BaGeTe2 (space group Pnma, #62), temperature: 300 / ML-r2SCAN+rVV10 / r2SCAN-BTE orientationally averaged lattice thermal conductivity at 300 K in the isotopically pure limit 0.66 W/m-K
TaFeNO6 (space group P-3), at 300 K / ML-r2SCAN+U / κ_lat without phonon-isotope scattering 4.0 W/m-K
CaPo (space group F-43m, #216) / ML-r2SCAN+rVV10 / r2SCAN-BTE orientationally averaged lattice thermal conductivity at 300 K in the isotopically pure limit 2.09 W/m-K
AsBiNb2Ru2 (space group Pm, #6), temperature: 300 / ML-DFT (r2SCAN) / r2SCAN-BTE orientationally averaged lattice thermal conductivity at 300 K in the isotopically pure limit 14.1 W/m-K
CuCd2GaS4 (space group I-4), temperature: 300 / ML-DFT (r2SCAN) / r2SCAN-BTE orientationally averaged lattice thermal conductivity at 300 K in the isotopically pure limit 6.3 W/m-K
As3Ba2Ca6H3O18Pb (space group P2_1/c, #14), at T = 300 K / ML-DFT (r2SCAN) / κ_lat without phonon-isotope scattering 1.21 W/m-K
O12Sb6Te (space group I4/mcm, #140) / ML-DFT (r2SCAN) / r2SCAN-BTE orientationally averaged lattice thermal conductivity at 300 K in the isotopically pure limit 1.59 W/m-K
RaSe (space group Fm-3m), temperature: 300 / ML-r2SCAN+rVV10 / r2SCAN-BTE orientationally averaged lattice thermal conductivity at 300 K in the isotopically pure limit 7.1 W/m-K
AgNaSb2 (space group Pna2_1, #33), temperature: 300 / ML-DFT (r2SCAN) / r2SCAN-BTE orientationally averaged lattice thermal conductivity at 300 K in the isotopically pure limit 0.63 W/m-K
YScGa6O12 (space group P21/m), at 300 K / ML-DFT (r2SCAN) / κ_lat without phonon-isotope scattering 8.4 W/m-K
BVO4 (space group I-4), temperature: 300 / ML-DFT (r2SCAN) / r2SCAN-BTE orientationally averaged lattice thermal conductivity at 300 K in the isotopically pure limit 9.0 W/m-K
La2LiO6Rh (space group P2_1/c, #14), at T = 300 K / ML-DFT (r2SCAN) / κ_lat without phonon-isotope scattering 2.79 W/m-K